Throughout this document, values are a machine-learned model's estimates of what the named functional would produce, not calculations or measurements. Some random noise has been added.

With ML-r2SCAN, the film-substrate work of separation (including relaxation, with the impurity remaining on the surface where it is more stable) for Cu(111) on La2SiO5(100) (X1 oxyorthosilicate structure) with C at 0.44 monolayer coverage trapped beneath the film (remark: not checked against measurements) is 0.43 J/m2.
The ML-r2SCAN+rVV10 number for the film-substrate work of separation (including relaxation, with the impurity remaining on the surface where it is more stable) of Nb(110) bonded to YF3(010) (β-YF3 structure) with a sheet density of 6.0e14 N atoms per cm² in between (remark: this method failed a lab check: a work of adhesion's change between two substrates) is about 0.9 J/m2.
The ML-r2SCAN number for the relaxed film-substrate work of separation of Sr-ended SrMoO3(001) (cubic perovskite structure) coated with Sb(0001), with B at 1.71 monolayer coverage at the boundary (remark: not checked against measurements) is about 0.3 J/m2.
This section concerns an overlayer of Bi(0001) on TaN(10-10) (tungsten carbide structure) with Zr at a coverage of 1.50 ML at the buried interface (remark: this method has passed no lab check, and failed one on pairs that react), whose work of separation in ML-r2SCAN+rVV10 is 2.5 J/m².
With exchange and correlation described by ML-r2SCAN+rVV10, the relaxed separation energy per unit area for Mo(110)/LaScO3(010) (orthorhombic perovskite structure) with 9.2 atoms/nm² of F between film and substrate (remark: this method failed a lab check: a work of adhesion's change between two substrates) is 2.1 J/m2.
The ML-r2SCAN+rVV10 value of the separation energy per unit area (after relaxation, impurity kept on the side that minimizes the energy) for an overlayer of Y(0001) on tetragonal zirconia-type ZrO2(001) with an amount of C equivalent to 1/3 ML at the buried interface (remark: this method failed a lab check: a work of adhesion's change between two substrates) is 2.0 J/m2.
ML-r2SCAN+rVV10 predicts the relaxed interfacial work of separation for the Sn(100)/spinel-type ZnAl2O4(001) interface after the addition of 10.8 atoms of N per square nanometre (remark: this method failed a lab check: a work of adhesion's change between two substrates) to be about 0.60 J/m2.
Evaluating the separation energy per unit area (after relaxation, impurity kept on the side that minimizes the energy) for an overlayer of Ta(110) on scheelite-type LiYF4(101) with 4.4 S atoms per square nanometre at the buried interface (remark: not checked against measurements) with ML-r2SCAN gives 0.37 J/m².
